Approximate values from a learned model for known or invented materials:

ML-r²SCAN run on MoBO3 [P6322] finished: mean electron mass = 2.48 electron masses
ML-r²SCAN+rVV10 run on K4MnP16 [P-6m2] finished: mean electron mass = 3.9 electron masses
ML-r²SCAN+U run on Mn2Co3TeP3O16 [Cc] finished: mean electron mass = 0.85 electron masses
ML-r²SCAN+rVV10 run on C28H34N8O8S2 [P-1] finished: mean electron mass = 8.9 electron masses